# Estimates from a network trained on simulations for real and hypothetical materials (not simulated directly)

Compound  Theory  Remark  εs
Zr0.42Al0.33Ti0.25Ox glass  ML-DFT (r2SCAN)  a learned potential made the glass  19.4
amorphous Si57La36W7 oxynitride with 21% N  ML-DFT (r2SCAN)  a learned potential made the glass  13.2